Sr2InSnTe5 (Cmc21)
functional: ML-r2SCAN+rVV10
root-mean-square Fermi velocity: 3.39 ×10⁵ m/s

LiGe (I4$_{1}$/amd)
functional: ML-DFT (r2SCAN)
root-mean-square Fermi velocity: 8.3 ×10⁵ m/s

HfRuIn (P63/mmc)
functional: ML-DFT (r2SCAN)
root-mean-square Fermi velocity: 4.91 ×10⁵ m/s

Pd2NiSn (P4/mmm)
functional: ML-DFT (r2SCAN)
root-mean-square Fermi velocity: 3.41 ×10⁵ m/s

Lu$_{9}$TaGa$_{3}$Fe$_{2}$Pt$_{9}$ (P4/mmm)
functional: ML-DFT (r2SCAN)
root-mean-square Fermi velocity: 4.10 ×10⁵ m/s

Hf$_{2}$GeB$_{2}$ (P312)
functional: ML-DFT (r2SCAN)
root-mean-square Fermi velocity: 6.47 ×10⁵ m/s

Cu$_{2}$RhPdSi (P2$_{1}$/m)
functional: ML-DFT (r2SCAN)
root-mean-square Fermi velocity: 5.73 ×10⁵ m/s

CaLa$_{2}$Ir$_{2}$ (P4/mbm)
functional: ML-DFT (r2SCAN)
root-mean-square Fermi velocity: 3.49 ×10⁵ m/s